Learned estimates of DFT results for known or invented materials:

Within ML-r2SCAN+rVV10, a C$_{21}$H$_{15}$NS$_2$(100) slab in P$\bar{1}$ is found to have an IP of 4.82 eV.